Estimates for ideal, clean interfaces

R-3m Sr3V2O8(0001)/P42/mnm ZnF2(101) | ML-r2SCAN+rVV10 | work of separation: 0.7 J/m^2
Sc(0001)–Mo-terminated MoB2(0001) interface | ML-r2SCAN+rVV10 (remark: this method has passed no lab check, and failed one on pairs that react) | work of separation: 3.7 J/m^2
Fm-3m TbAs(100)/P4/mmm Sr2Nb5O9(001) | ML-r2SCAN+rVV10 | work of separation: 1.8 J/m^2
P-6m2 ZrTe(10-10)/P63/mcm Hf5Al3N(10-10) | ML-r2SCAN+rVV10 | work of separation: 1.3 J/m^2